Properties predicted by machine learning for materials that may not exist (not calculations):

When V6Cu6Pd10Rh5Au6 (space group P31m) is calculated with ML-r2SCAN, the hydrostatic bulk modulus is 182 GPa.
When Al3Sb2AsTe6 (space group C2/m) is calculated with ML-r²SCAN+rVV10, the estimated least direct gap is 0.75 eV.
We ran ML-r²SCAN+rVV10 on NH4Zn(NH3)PO4 (space group P21/c) and found that its electron density of states mass is 0.54 m_e.
We ran ML-r²SCAN+rVV10 on Ga2CrTe4 (space group P-3m1) and found that its lead of parallel spins over the best other order is 6 meV per magnetic atom.
We ran ML-r2SCAN on Rh4IrIn5 (space group P4/mmm) and found that its bulk over shear modulus is 2.63.
When Pd2HfGa (space group P63/mmc) is calculated with ML-r2SCAN, the bulk over shear modulus is 3.02.
We ran ML-r²SCAN+SOC on C15H14Zr4O6 (space group P-1) and found that its conduction spin splitting coefficient α is 0.0000 eV Å.
We ran ML-r²SCAN+rVV10 on CdDyO (space group C2/m) and found that its reflectance (550 nm) is 52.8 %.
We ran ML-r²SCAN+rVV10 shifted to the HSE06 gap on Y2SeS2 (space group Immm) and found that its efficiency of an ideal solar cell 0.5 μm thick by direct absorption is 2.3 %.
When CaIrBiWO6 (space group P1) is calculated with ML-r²SCAN+U+rVV10, the largest atomic moment is 0.55 μB.
We ran ML-r²SCAN+rVV10 on the Sn(100)/Pt2Si(100) interface (remark: this method failed a lab check) and found that its contact angle is 0 degrees.
We ran ML-r2SCAN on Ba3Ga2Fe6Ag3Sn (space group C2) and found that its lowest plasmon is 10.9 eV.